Properties predicted by machine learning for real and hypothetical materials (not calculations)

ML-r2SCAN+rVV10 with HSE06 band edges gives tetragonal MoSi₂ (001)/tetragonal ZnGeAs₂ (100), lattice match 2 (remark: this method failed a lab check) an E_c − E_F at the interface of 0.8 eV.

ML-r2SCAN+rVV10 predicts that Al (001) deposited on ScB₂ (101̄1) (aluminium diboride structure) (remark: this method failed a lab check) has an interfacial cleavage energy of 2.5 J/m^2.

ML-r2SCAN+rVV10 gives a-Si₃₇.₂Sr₅.₁O₁₄.₄N₄₃.₃ (remark: a learned potential made the glass) a modulus of elasticity in tension of 171 GPa.

ML-r2SCAN with HSE06 band edges gives NbSi2 on ZnO(10-10) (remark: this method failed a lab check) an E_c − E_F at the interface of -0.1 eV.

ML-r2SCAN+rVV10 gives Ni₄La₄IBr₃ (202̄1) [P6₃/mmc, hexagonal] a work function φ of 3.2 eV.

ML-r2SCAN+rVV10 gives Li₃NaRb₄O₄ [Cm, monoclinic] an electron band mass of 0.5 mₑ.

an ML model of the study of adsorption in HSE06+D4 (starting from r2SCAN's structures) gives Ga₂Ir₄SrGe₄ (1̄11) [P1, triclinic] a HSE06+D4 adsorption energy of hydrogen of -0.9 eV.

ML-r²SCAN predicts that a-Si₁₉.₈La₁₆.₉O₆₀.₂N₃.₂ (remark: a learned potential made the glass) has an energy of formation of -3.2 eV per atom.